Read every value below as a machine-learned estimate of what the stated method would give, not as a calculation or measurement. Some random noise has been added.

Entry for Sb(0001) on MgTiO3(10-14) (ilmenite type) with 10.0 atoms/nm² of hydrogen where the two meet (remark: this method failed a lab check: a work of adhesion's change between two substrates): estimated r²SCAN+rVV10 relaxed separation work (lower of the values for leaving the impurity on the film or on the substrate) = 0.44 J m⁻².
Checked the estimated r²SCAN+rVV10 relaxed separation energy per unit area for MoB2(10-14) (rhombohedral MoB2 type) covered first with boron impurities at 7.1e14 cm⁻² and then with Pd(111) (remark: this method has passed no lab check, and failed one on pairs that react) and got 3.0 J m⁻².
In estimated r2SCAN meta-GGA, the work of adhesion (energy per area to part the interface into relaxed surfaces, leaving the impurity where the energy is lower) associated with the Cd(0001)/CoSi(110) (FeSi type) stack with nitrogen at 1/3 monolayer coverage between the layers (remark: not checked against measurements) is 0.9 J m⁻².
Estimated r2SCAN meta-GGA predicts the relaxed separation work for a film of CuZn(110) on Mg-terminated KMgF3(001) (cubic perovskite type) with a sheet density of 2.1e14 carbon atoms per cm² at the interface (remark: not checked against measurements) to be 0.3 J m⁻².
As for the NiAl(110)/N-terminated TaN(11-21) (ε-TaN structure) stack with boron at a dose of 1.3e15 cm^-2 between the layers (remark: not checked against measurements), the film-substrate work of separation (including relaxation, with the impurity remaining on the surface where it is more stable) with estimated r2SCAN meta-GGA comes out at 2.9 J m⁻².
Estimated relaxed work of separation (impurity left on the energetically preferred surface) for the W(110)/LaAlO3(10-14) (rhombohedral perovskite type) boundary decorated with hydrogen at 7.4 atoms per nm² (remark: this method failed a lab check: a work of adhesion's change between two substrates) (estimated r²SCAN+rVV10): 1.5 J m⁻².
Q: What is the estimated r2SCAN meta-GGA relaxed work of separation (cost per unit area of detaching the film, with the impurity on the more favourable face) for the TiN(001)/ThO2(110) (fluorite type) interface after the addition of 9.8e14 atoms/cm² of carbon (remark: not checked against measurements)? A: about 0.75 J m⁻².
Estimated relaxed film-substrate work of separation for Nb(110)/BaF2(110) (fluorite type) with nitrogen at 1.06 monolayer coverage between film and substrate (remark: not checked against measurements) (estimated r2SCAN meta-GGA): about 0.38 J m⁻².
System: a film of Ag(001) on CoSi2(111) (fluorite type) with chlorine impurities at 6.1e14 cm⁻² at the interface (remark: this method has passed no lab check, and failed one on pairs that react); functional: estimated r²SCAN+rVV10; relaxed separation work (lower of the values for leaving the impurity on the film or on the substrate): 0.73 J m⁻².
